Machine-learning estimates for real and hypothetical materials (not first-principles results):

At the ML-r2SCAN+rVV10 level, Tl<sub>2</sub>Hg<sub>3</sub>S<sub>4</sub> (C2/c, no. 15) shows an E(VB) − E(VB−1) of 0.008 eV.
At the ML-r2SCAN+rVV10 level, Rb<sub>2</sub>B<sub>2</sub>Se<sub>7</sub> (P2<sub>1</sub>/c, no. 14) shows an E(VB) − E(VB−1) of 0.013 eV.
According to ML-r2SCAN, CsH<sub>3</sub>Se<sub>2</sub>O<sub>8</sub> (P2<sub>1</sub>/c, no. 14) has an E(VB) − E(VB−1) of 0.000 eV.
At the ML-r2SCAN+rVV10 level, BaAsS<sub>2</sub> (C2, no. 5) shows an E(VB) − E(VB−1) of 0.365 eV.
At the ML-r2SCAN+rVV10 level, Cs<sub>2</sub>K<sub>2</sub>BaCdCl<sub>8</sub> (P-1, no. 2) shows an E(VB) − E(VB−1) of 0.005 eV.
According to ML-r2SCAN+rVV10, Cs<sub>2</sub>Li<sub>2</sub>TeSe (P4mm, no. 99) has an E(VB) − E(VB−1) of 0.001 eV.
According to ML-r2SCAN, NiBi<sub>2</sub>Ta<sub>2</sub>O<sub>9</sub> (Cmcm, no. 63) has an E(VB) − E(VB−1) of 0.006 eV.
According to ML-r2SCAN, Ca<sub>2</sub>Hf<sub>2</sub>Sc<sub>2</sub>Sn<sub>2</sub>O<sub>13</sub> (Cmc2<sub>1</sub>, no. 36) has an E(VB) − E(VB−1) of 0.002 eV.